Machine-learning estimates, not calculations

Calculations on S at a F site next to an extra, interstitial Li atom in cubic CaF2 with surrogate HSE06 yield a binding energy for S_F(0) + Li_i(+1) → S_F–Li_i(+1) of 0.37 eV. Calculations on an extra Cl atom between lattice sites immediately neighbouring one Mg atom in place of a host Al atom in wurtzite AlN [P63mc] with ML-predicted HSE06 yield a binding energy for Mg_Al(0) + Cl_i(+1) → Mg_Al–Cl_i(+1) of 0.78 eV. Calculations on the B_Si-Cl_i complex in orthorhombic Si2N2O with ML-predicted HSE06 yield a defect-pair binding energy for B_Si(-1) + Cl_i(-1) → B_Si–Cl_i(-2) of -0.23 eV. Calculations on a complex of lanthanum on the hafnium site and a V_Hf vacancy in monoclinic HfO2 with surrogate HSE06 yield a fixed-charge binding energy for La_Hf(-1) + v_Hf(-4) → La_Hf–v_Hf(-5) of -0.21 eV. Calculations on carbon on the gallium site next to substitutional silicon on the arsenic sublattice in cubic GaAs with estimated HSE06 yield a complex binding energy with E_F at the valence band's top of 0.94 eV. Calculations on a complex of the Cl_S substitutional defect and the Ni interstitial at nearest-neighbour separation in bulk 2H-MoS2 with ML-HSE06 yield a binding energy associated with Cl_S(+1) + Ni_i(0) → Cl_S–Ni_i(+1) of 0.05 eV. Calculations on Al replacing a Cd atom paired with Cl replacing a Te atom in zinc-blende CdTe with estimated HSE06 yield a binding energy (positive if they attract) (between neutral defects) of 0 eV. Calculations on Si on Al's site next to interstitial K in theta-Al2O3 with surrogate HSE06 yield a neutral complex dissociation energy of 1.85 eV. Calculations on a Mn_Zr substitution next to yttrium replacing a zirconium atom in zircon (ZrSiO4) with surrogate HSE06 yield a binding energy of the pair in charge state -2 of -0.17 eV. With ML-estimated HSE06, we obtain for Ti at a site normally held by Si paired with a single Al atom replacing C at nearest-neighbour distance in 4H-SiC [P63mc] a binding energy of the -1 complex of 0.33 eV. With ML-predicted HSE06, we obtain for S on the Ge site next to a N_i interstitial in germanium a stabilization energy of the pair in S_Ge(+1) + N_i(0) → S_Ge–N_i(+1) of 1.51 eV. Calculations on the H_i defect as a nearest neighbour of one Se atom in place of a host O atom in monoclinic ZrO2 with ML-HSE06 yield a stabilization energy of the pair in Se_O(+4) + H_i(+1) → Se_O–H_i(+5) of -0.38 eV.